crystal & symmetry & theory & shear modulus [GPa] \\
\hline
Na2Ta5Tl3O18 & No. 13 & ML-r2SCAN+rVV10 & 51 \\
PoTeSe2 & No. 62 & ML-r2SCAN+rVV10 & 10.5 \\
CaWO4 & No. 29 & ML-r2SCAN+rVV10 & 47.4 \\
BeGaBSe4 & I-4 & ML-r2SCAN+rVV10 & 43.4 \\
LiMg7V6In3Ru9 & No. 123 & ML-r2SCAN & 60 \\
GaRhS3 & No. 141 & ML-r2SCAN & 36.6 \\
YZn9Sb3Te8 & No. 139 & ML-r2SCAN+rVV10 & 26.0 \\
Y2CoPdO6 & No. 14 & ML-r2SCAN+U & 69 \\
Sr2Ni3As5Rh3 & No. 10 & ML-r2SCAN & 40.1 \\
ordered MnZn2Ga2As0.5P3.5 & No. 57 & ML-r2SCAN+rVV10 & 47.3 \\
CoRu2Se4 & No. 155 & ML-r2SCAN & 62 \\
Ta3SrMoAg4 & R-3c & ML-r2SCAN & 39.1 \\
Sc6P5S & No. 12 & ML-r2SCAN & 74 \\
Th2PaP4 & I-42d & ML-r2SCAN & 60 \\
VW3Mo8 & No. 71 & ML-r2SCAN & 131 \\
Cs3K3MoWO6F6 & R3 & ML-r2SCAN & 13.0 \\
PON & No. 62 & ML-r2SCAN & 74 \\
MoPdBiP3 & No. 160 & ML-r2SCAN+rVV10 & 44.3 \\
BeSnNP & No. 9 & ML-r2SCAN+rVV10 & 77 \\
Y5RuS4 & No. 147 & ML-r2SCAN & 45.4 \\
Ca2YBiO6 & R3 & ML-r2SCAN & 61 \\
SrCo2O4 & No. 11 & ML-r2SCAN & 83 \\
HgBi2Te10 & No. 189 & ML-r2SCAN & 10.2 \\
Ca2Pd4Ga3Si & No. 115 & ML-r2SCAN & 21.8 \\